Machine-learning estimates, not calculations

ML-r²SCAN+rVV10 predicts that Pm-3m VTc(100) on P4mm PbTiO3(100) (remark: this method failed a lab check: work of separation) has a work of separation W_sep of 3.21 J m-2.
ML-r²SCAN+rVV10 gives a tetragonal TaMoN(001)/cubic Fe₃O₄(100) junction a work of separation W_sep of 2.42 J m-2.
ML-r²SCAN+rVV10 predicts that a tetragonal Nb₅Ge₃(211)/rhombohedral NaInS₂(101̄1) junction (remark: this method failed a lab check: work of separation) has a work of separation W_sep of 1.09 J m-2.
ML-r²SCAN+rVV10 gives a cubic RhSi(110)/orthorhombic InS(010) junction (remark: this method failed a lab check: work of separation) a work of separation W_sep of 1.25 J m-2.